Machine-learning estimates, not calculations

Calculations on a P–Mg defect pair (P_O–Mg_Hf) in orthorhombic HfO2 (Pca2_1) with ML-predicted hybrid DFT (HSE06) yield a binding energy (positive if they attract) (Fermi level at mid-gap) of 0.19 eV.